an ML model of the study of adsorption in HSE06+D4 (starting from r²SCAN's structures) predicts that the (100) surface plane of thorium arsenide (ThAs2) (space group Pnnm) has an oxygen adsorption energy E_ads at the HSE06-D4 level of -0.9 eV.
an ML model of the study of adsorption in HSE06+D4 (starting from r²SCAN's structures) predicts that the (0001) surface plane of molybdenum gallium phosphide (Mo3Ga2P2) (space group P-6m2) has a fluorine adsorption energy E_ads at the HSE06-D4 level of -1.2 eV.